Estimated by a model fitted to DFT

Q: What does surrogate HSE06 give for the Cu_Ge-Mg_Ge complex in quartz-type GeO2?
A: The energy released by the reaction Cu_Ge(-1) + Mg_Ge(-2) → Cu_Ge–Mg_Ge(-3) is -0.45 eV.

Q: What does ML-predicted HSE06 give for an As atom occupying a Si site beside As at a C site in 4H-SiC (P63mc)?
A: The charge-neutral pair binding energy is 0.47 eV.

Q: What does surrogate HSE06 give for Ga on Zn's site next to Sc on Zn's site in InGaZnO4 (P2/m) (an ordered alloy)?
A: The reaction energy gain for Ga_Zn(+1) + Sc_Zn(+1) → Ga_Zn–Sc_Zn(+2) is -0.31 eV.

Q: What does ML-estimated r2SCAN give for mobile interstitial Co in the +1 charge state in anatase TiO2?
A: The migration barrier is 0.82 eV.

Task: estimate the ML-predicted HSE06 result for Sn on Si's site next to interstitial Be in diamond cubic Si (remark: shallow levels aren't counted).
Answer: position of the +2/0 level above the VBM 0.47 eV

Q: What does estimated HSE06 give for the As_O-V_O pair in the +1 charge state in wurtzite BeO?
A: The migration barrier is 3.31 eV.

Task: estimate the ML-predicted HSE06 result for a nearest-neighbor pair of a Sr atom occupying a Si site and In on the Hf site in HfSiO4 (I41/amd).
Answer: binding energy with pair and constituents neutral 1.43 eV

Task: estimate the ML-predicted HSE06 result for a complex of a Ba atom occupying a Ca site and Sr at a Ca site in fluorite CaF2 (remark: shallow levels aren't counted).
Answer: transition level above valence band (+2/+1) 0.46 eV

Task: estimate the ML-estimated HSE06 result for a V_O vacancy next to a H_i interstitial in α-quartz SiO2 (remark: shallow levels aren't counted).
Answer: 0/-1 ionization level above the VBM 5.58 eV

Q: What does ML-predicted r2SCAN give for Sn atom at an interstitial site, q = 0 in β-Ga2O3?
A: The migration enthalpy is 0.58 eV.

Task: estimate the surrogate HSE06 result for B on In's site next to interstitial Cr in zinc-blende InP (F-43m) (remark: shallow levels aren't counted).
Answer: location of ε(+1/0) above the valence band edge 1.09 eV

Q: What does ML-HSE06 give for the Ni_Ga-Ni_i complex in zinc-blende GaP (F-43m) (remark: shallow levels aren't counted)?
A: The 0/-1 charge-state transition energy above the VBM is 0.93 eV.